{"formula": "Pm-3m RbMnF3(100) on Pmc21 InGaN2(100) [wurtzite (11-20)]", "xc": "ML-r²SCAN+rVV10 with HSE06 band edges", "VBO (RbMnF₃ relative to InGaN₂) [eV]": -1.18}